Learned estimates of DFT results for materials that may not exist (not calculations).

[ML-r2SCAN+U] Ca2ZnGeO5 (space group Pnma) (remark: without LO-TO splitting): highest zone-center phonon frequency = 784 cm-1
[ML-r²SCAN] Y4Al8Zn2SnAu4 (space group Pnma) (remark: without LO-TO splitting): highest zone-center phonon frequency = 343 cm-1
[ML-r²SCAN] MoOF (space group P4/nmm) (remark: without LO-TO splitting): highest zone-center phonon frequency = 652 cm-1
[ML-r²SCAN] Mn2GeSi (space group P21/m) (remark: without LO-TO splitting): highest zone-center phonon frequency = 379 cm-1
[ML-r²SCAN] Ga2SiO5 (space group Cmcm) (remark: without LO-TO splitting): highest zone-center phonon frequency = 967 cm-1
[ML-HSE] Pm3GaO6 (space group P3) (remark: without LO-TO splitting): highest zone-center phonon frequency = 671 cm-1
[ML-r²SCAN] Na4MgZnPt2O8 (space group Cc) (remark: without LO-TO splitting): highest zone-center phonon frequency = 619 cm-1
[ML-r2SCANh] SrIrO4 (space group Pnma) (remark: without LO-TO splitting): highest zone-center phonon frequency = 798 cm-1